Estimates for ideal, clean interfaces

At the ML-estimated r2SCAN+rVV10 level, Pb(100)/Na2Te(110) (remark: this method failed a lab check: work of separation) shows a work of separation of 0.42 J/m². According to ML-estimated r2SCAN+rVV10, Sb2Te(0001)/InP(111)B (remark: this method failed a lab check: work of separation) has a work of separation of 0.38 J/m². At the ML-estimated r2SCAN+rVV10 level, PrCd(100)/Y2C3(100) shows a work of separation of 2.11 J/m². At the ML-estimated r2SCAN+rVV10 level, ZrRu(111)/SiS2(010) (remark: this method failed a lab check: work of separation) shows a work of separation of 2.47 J/m². According to ML-estimated r2SCAN+rVV10, CuAl2(101)/NiAl(110) has a work of separation of 2.9 J/m². At the ML-estimated r2SCAN+rVV10 level, Cu3Al(100)/HfSe2(0001) (remark: this method failed a lab check: work of separation) shows a work of separation of 0.48 J/m². According to ML-estimated r2SCAN+rVV10, LaMg3(110)/La2Hf2O7(110) (remark: this method failed a lab check: work of separation) has a work of separation of 0.93 J/m². According to ML-estimated r2SCAN+rVV10, MgPd(111)/Ag(111) has a work of separation of 2.32 J/m².